Task: estimate the ML-r2SCAN with HSE06 band edges result for an aluminum substitutional on germanium (Al_{Ge}) in Cd2GeSiP4 [I-4] (in the growth that favours it most) (remark: further charges may be stable).
Answer: formation energy with Fermi level in mid gap 0.00 eV

Q: What does an ML model of the study of a defect (r2SCAN, against HSE06's band edges) give for an oxygen interstitial (O_{i}) in CuAg2PSe4 [I-4] (remark: further charges may be stable)?
A: The defect's formation energy in mid-gap, under the growth that favours it is 1.53 eV.

Task: estimate the ML-r2SCAN with HSE06 band edges result for a silicon self-interstitial (Si_{i}) in La4SiO8 [Pnma] (in the growth that favours it most) (remark: further charges may be stable).
Answer: formation energy with Fermi level in mid gap 1.12 eV

Task: estimate the ML-r2SCAN with HSE06 band edges result for a magnesium substitutional on indium (Mg_{In}) in GaInZnO4 [Cmcm] (in the growth that favours it most) (remark: further charges may be stable).
Answer: formation energy with Fermi level in mid gap 0.98 eV

Task: estimate the ML-r2SCAN with HSE06 band edges result for an oxygen-site vacancy (V_{O}) in FeIn7O12 [C2/c] (in the growth that favours it most) (remark: further charges may be stable).
Answer: formation energy with Fermi level in mid gap -0.93 eV

Task: estimate the ML model of the study of a defect (r2SCAN, against HSE06's band edges) result for Ta on Bi's site in LaBiO3 [R3c] (remark: further charges may be stable).
Answer: defect's formation energy in mid-gap, under the growth that favours it 1.81 eV

Task: estimate the ML-r2SCAN with HSE06 band edges result for Si vacancy in Cu2HgSiTe2S2 [C2] (in the growth that favours it most) (remark: further charges may be stable).
Answer: formation energy with Fermi level in mid gap 2.30 eV

Task: estimate the ML-r2SCAN with HSE06 band edges result for Cl on O's site in SrGeO3 [Cmcm] (in the growth that favours it most) (remark: further charges may be stable).
Answer: formation energy with Fermi level in mid gap 1.92 eV